Neural-network predictions for known or invented materials (not first-principles results)

We ran ML-r2SCAN+rVV10 on CaAg$_2$PbS$_4$ in I$\bar{4}$2m, #121 and found that its B$_0$ is 49.2 GPa.
When Li4Al3Ge3O12I in P-43n is calculated with ML-DFT (r2SCAN), the B$_0$ is 59 GPa.